Surrogate-model predictions

Task: estimate the surrogate r2SCAN+rVV10 result for Mo (110) deposited on OsB₂ (210) (remark: this method has passed no lab check, and failed one on pairs that react).
Answer: interfacial cleavage energy 4.6 J m⁻²

Task: estimate the surrogate r2SCAN+rVV10 result for hexagonal perovskite Ba₅Nb₄O₁₅ (0001) on top of trigonal MgBe₂N₂ (0001).
Answer: work of separation (WoS) 0.9 J m⁻²

Task: estimate the surrogate r2SCAN+rVV10 result for tetragonal SnO₂ (101) on top of rhombohedral MgCN₂ (011̄2).
Answer: work of separation (WoS) 0.7 J m⁻²

Task: estimate the surrogate r2SCAN+rVV10 result for hexagonal Pd₂Si (101̄0) on top of orthorhombic NiSi (011).
Answer: work of separation (WoS) 3 J m⁻²